Machine-learning estimates, not calculations

ML-estimated hybrid DFT (HSE06) run on zinc-blende GaAs (F-43m), Fe on Ga's site next to interstitial F (remark: shallow levels aren't counted) finished: (0/-) defect level above the top of the valence band = 0.37 eV